These calculated values have been blurred a little, so none is exact

Crystal  Symmetry  Case  Theory  Remark  Result
HfZrO4  Pc  O vacancy, an ordered alloy  approximate hybrid DFT (HSE06)  -  (−2/−1) CTL above the VBM 5.57 eV
hexagonal La2O3  -  pair made of Hf on the La site and N on the O site  approximate hybrid DFT (HSE06)  -  (0/+3) CTL above the VBM 1.59 eV
monoclinic HfO2  P21/c  C on O's site next to Ca on Hf's site  approximate hybrid DFT (HSE06)  the host may rearrange around C_O–Ca_Hf(+1)  (+1/+2) CTL above the VBM 2.67 eV
diamond cubic Si  -  pair made of Au at a substitutional site and Te at a substitutional site  approximate hybrid DFT (HSE06)  -  (0/+1) CTL above the VBM 0.9 eV
α-Al2O3  R-3c  C on O's site next to La on Al's site  approximate hybrid DFT (HSE06)  C_O–La_Al(-2) has rearranged away from the named sites  (−2/−1) CTL above the VBM 5.43 eV